Please note that all values here are machine-learned estimates of the indicated method's results, not actual calculations or measurements. Some random noise has been added.

Within the ML-predicted HSE06 approximation, the association energy (positive means attraction) for neutral defects for substitutional C neighboring a Co interstitial in germanium takes the value 0.5 eV.
The ML-predicted HSE06 prediction for the interstitial detachment energy (cost of moving the added interstitial far from the cluster, all species neutral) of a vacancy whose nearest neighbours include two Zn in elemental silicon with the Pt_i defect attached is about 3.83 eV.
ML-predicted HSE06 puts the incremental interstitial binding energy for scandium at an interstitial site added to a cluster of two Te substituted next to a vacancy in diamond cubic Si (Fd-3m) (remark: all defects neutral) at 2.0 eV.
At the ML-predicted HSE06 level, the total binding energy (neutral cluster relative to all its separate neutral parts, positive if bound) for the AlBi2V complex in diamond cubic Si is 4.8 eV.
With exchange and correlation described by ML-predicted HSE06, the interstitial-to-cluster binding energy for a single oxygen interstitial held at the BiV cluster in diamond cubic Si (Fd-3m) (remark: all defects neutral) is about 1.7 eV.
ML-predicted HSE06 | the tantalum–chromium complex (Ta_Ge–Cr_Ge) in diamond-cubic germanium (Fd-3m) | binding energy Eb (neutral defects, positive if bound) | about 1.9 eV
Within ML-predicted HSE06, the cluster binding energy (isolated neutral vacancy and dopants minus the neutral cluster) for a vacancy whose nearest neighbours include one Se and two Sb in diamond-cubic Ge (Fd-3m) comes to 5.1 eV.
If you need the binding energy (positive if they attract) (between neutral defects) for H on Si's site next to interstitial Cu in diamond cubic Si (Fd-3m), ML-predicted HSE06 gives 2.9 eV.
Estimated pairing energy for neutral defects (> 0 is attractive) for the manganese–fluorine complex (Mn_Si–F_Ge) in zincblende SiGe (chemically ordered alloy) (ML-predicted HSE06): 2.2 eV.
What does ML-predicted HSE06 give for the binding energy E_b (positive if bound) for neutral pair from neutral constituents of B on Ge's site next to interstitial Ru in zinc-blende SiGe (F-43m, an ordered alloy)? 1.16 eV.
According to ML-predicted HSE06, the E_b for neutral defects (isolated defects minus complex) for the Fe–Cu complex (Fe_Ge–Cu_i) in zinc-blende Si0.5Ge0.5 (alloy in an ordered configuration) equals about 1.7 eV.
According to ML-predicted HSE06, the binding energy E_b (isolated defects minus complex) for neutral defects for Fe on Ge's site next to O on Ge's site in diamond-cubic Ge (Fd-3m) equals 1.4 eV.
The ML-predicted HSE06 association energy (neutral defects, energy released on pairing) for a Ba atom occupying a Si lattice site next to an Au atom occupying a Ge lattice site in zinc-blende Si<sub>0.5</sub>Ge<sub>0.5</sub> (modeled as an ordered alloy) is about 1.5 eV.
In this work, the stepwise interstitial binding energy for the complex formed when an extra hydrogen atom between lattice sites joins a vacancy with three In on neighbouring lattice sites in diamond-cubic Ge (Fd3̄m) (remark: all defects neutral) at the ML-predicted HSE06 level is about 1.74 eV.
